# Estimates from a network trained on simulations (not first-principles results)

Calculations on Ag2TiSnSe4 in Pmn21 with ML-r²SCAN yield a net spin moment of 0.000 Bohr magnetons per atom. Calculations on orthorhombic MnNiTiO(PO$_{4}$)$_{2}$ in Pnma, #62 with ML-r2SCAN+U yield a net spin moment of 0.001 Bohr magnetons per atom.